formula, symmetry, system, method, remark, result
Fe₄Hf₄NbZn₈Zr, I4mm, -, ML-HSE06 hybrid DFT, -, estimated band gap 0.0 eV
In0.625Ga0.375As/In0.625Al0.375As on In0.9375Ga0.0625P(110), -, -, ML-HSE06 + spin-orbit coupling, this method failed a lab check, hole barrier from the first layer into the second 0.2 eV
Mn₂B (dimanganese boride), I4/mcm, "migration of the Mn vacancy, path: the easiest", ML-r²SCAN on a learned potential's paths, -, migration barrier 1.7 eV
amorphous In₁₃Se₈₇, -, -, ML-r²SCAN with HSE06's shift, a learned potential made the glass; this method failed a lab check, estimated Tauc gap 1.3 eV
Ca₂PtRa(010) surface, Cmcm, -, ML-r²SCAN+rVV10, -, surface energy 0.4 J/m²
AlMnO(AsO4), P-1, -, ML-r²SCAN+U, -, shear modulus 51 GPa
As₁₆FeNi₁₈Rh₂Y, Cmc2₁, -, ML-r2SCAN meta-GGA, -, bulk modulus 148 GPa
Cr₂₀Ga₃MgSe₃₂, F4̄3m, -, ML-r2SCAN meta-GGA, -, energy of formation -0.8 eV per atom